Machine-learning estimates, not calculations

[estimated HSE06] monoclinic HfO2, La_Hf-Te_O complex: energy gain upon La_Hf(-1) + Te_O(+2) → La_Hf–Te_O(+1) = 1.19 eV